crystal; theory; remark; estimated electronic gap counting tail states [eV]
amorphous Si85Mg15 oxynitride with 29% N; ML-HSE06 hybrid DFT; a learned potential made the glass; 4.59
non-crystalline Si21.3Y18.9O37N22.7; ML-HSE06 hybrid DFT; a learned potential made the glass; 4.29
amorphous Ge54La46 oxynitride with 17% N; ML-r2SCAN meta-GGA; a learned potential made the glass; 3.23
amorphous Si79Mg21 oxynitride with 22% N; ML-r2SCAN meta-GGA; a learned potential made the glass; 3.67